β-AlGaO3/β-Al0.75In0.5Ga0.75O3 heterostructure on a (010) β-Al0.25Ga1.75O3 substrate
functional: an ML model of a dielectric-dependent hybrid with spin–orbit coupling
remark: this method failed a lab check
conduction band step from β-AlGaO3 to β-Al0.75In0.5Ga0.75O3: -1.19 eV

cubic ScPdCu4 (F-43m, no. 216), (110) surface plane
functional: ML-RPBE
E_ads(N) from RPBE: -0.31 eV

Cu3TaTe4 (100) deposited on SnO2 (101)
functional: ML-r²SCAN+rVV10 with HSE06 band edges
valence band step from SnO2 to Cu3TaTe4: 2.61 eV

hexagonal ZrGeSi (P-6m2, no. 187), V_Zr migration, path: the easiest
functional: ML-r²SCAN on a learned potential's paths
E_m: 2.31 eV

monoclinic HfSO5 (C2/c, no. 15)
functional: ML-DFT (r2SCAN)
electronic part of the relative permittivity (ε_el): 3.04

monoclinic Mg2RhNi6 (C2/m, no. 12)
functional: ML-DFT (r2SCAN)
predicted band gap: 0.00 eV

triclinic Li14Tl3Cr7Fe7Cu5O32 (P-1, no. 2)
functional: ML-r²SCAN+U
predicted band gap: 1.33 eV

ScF3 (110) deposited on Si2N2O (010)
functional: ML-r²SCAN+rVV10 with HSE06 band edges
valence band step from Si2N2O to ScF3: -3.70 eV

monoclinic CdZn2Se3 (Cc, no. 9)
functional: ML-hybrid DFT (HSE06)
predicted band gap: 2.05 eV

Ti2Pt2La (P4/mbm)
functional: ML-DFT (r2SCAN)
Drude plasma energy ħΩ_p: 3.09 eV

a-Mg-Ca-O (cation ratio Mg:Ca = 66:34)
functional: ML-r²SCAN+rVV10
remark: a learned potential made the glass
elastic modulus: 98 GPa

I4/mcm Ba3SiO5(001) on P42/mnm SnO2(110)
functional: ML-r²SCAN+rVV10 with HSE06 band edges
valence band step from SnO2 to Ba3SiO5: 2.19 eV

a-Se-In-Te (23 at.% In and 23 at.% Te, balance Se)
functional: ML-r²SCAN+rVV10
remark: a learned potential made the glass
mass density: 5.40 g/cm³

Co(OH)2·H2O (P31c), (10-10) surface
functional: ML-DFT (r2SCAN)
valence band maximum below the vacuum level: 3.75 eV

K2MnCr2Se6 (C2/m)
functional: ML-r²SCAN+rVV10
heat of formation: -1.02 eV per atom

ZnO (0001)–TiAl2 interface
functional: ML-r²SCAN with HSE06 band edges
remark: this method failed a lab check
n-SBH: -0.80 eV

GaWSi (Cmcm), (010) surface
functional: ML-DFT (r2SCAN)
surface energy: 1.61 J m-2

Ti2Pt2SnSi (Pm), Ga on Si's site
functional: ML-hybrid DFT (HSE06)
remark: further charges may be stable
acceptor ionization energy (0/-): 0.03 eV

In3GaAs4 (P-43m), Sn on In's site
functional: ML-hybrid DFT (HSE06)
remark: further charges may be stable
ε(+/0) − E_v: 0.57 eV

tetragonal KAg2PS4 (I-42m, no. 121), neutral Ag monovacancy, in the silver-rich limit
functional: ML-r²SCAN+rVV10
ΔE_f: 0.24 eV

tetragonal ScNb5Cu3 (P4/nmm, no. 129)
functional: ML-DFT (r2SCAN)
heat of formation: 0.00 eV per atom

C4H6S3 (R-3c)
functional: ML-r²SCAN+rVV10
electron effective mass: 3.0 m₀

monoclinic Bi2CuSbO6 (P21/c, no. 14), N on the O site
functional: ML-DD-RSH-CAM
remark: further charges may be stable
acceptor ionization energy (0/-): 1.63 eV

hexagonal CsPaO3 (P63/mmc, no. 194)
functional: ML-DFT (r2SCAN)
heat of formation: -3.30 eV per atom